Cs2SiTe3 in P42/m
functional: ML-hybrid DFT (HSE06)
electronic permittivity: 4.5

Ac3GaTe6 in P21212
functional: ML-DFT (r2SCAN)
electronic permittivity by r2SCAN: 9

Sc(TeO3)Br in P21/c
functional: ML-r2SCAN and r2SCAN+rVV10
electronic permittivity: 4.2

1T-Li2NiO2
functional: ML-DFT (r2SCAN)
electronic permittivity by r2SCAN: 3.8